Estimates, from a fitted model

# ML-estimated band gap [electronvolts]; ML-estimated static dielectric constant
Ga<sub>1.65</sub>Cu<sub>0.62</sub>Se<sub>2.38</sub> = 1.67 11
Ba<sub>0.75</sub>Ca<sub>0.25</sub>Ge<sub>2</sub>Pb<sub>3</sub>O<sub>8</sub> = 3.47 26
Al<sub>4</sub>CdTeAs<sub>4</sub> = 1.97 11
Rb2Sn(PS3)2 = 2.67 12
Eu<sub>2</sub>Cu<sub>2</sub>O<sub>5</sub> = 2.06 15
CsSn0.73Ge0.27Br3 = 1.90 22
Cs1.94Rb0.06TiAg2S4 = 2.44 9
Ba<sub>1.51</sub>Sr<sub>0.49</sub>ZnWO<sub>6</sub> (I4/m, #87) = 3.63 25
Y<sub>1.98</sub>Eu<sub>0.02</sub>Zr<sub>2</sub>O<sub>7</sub> = 4.78 34
KLi<sub>2</sub>BS<sub>3</sub> = 3.89 7.2
TiCoB<sub>2</sub>O<sub>6</sub> = 2.55 12
Ne<sub>0.5</sub>Cs<sub>0.5</sub> = 5.27 6.5
Na<sub>2</sub>Ca<sub>3</sub>Ge<sub>2</sub>O<sub>8</sub> = 5.04 9
In0.01Ga0.99P = 2.26 11
LaSbTe<sub>3</sub> = 0.35 49
CoSCl (P4/nmm) = 1.69 7.7